## Ti2Au2Ga3 [C2/m]
ML-r²SCAN results
mean sound speed: 2.49 km/s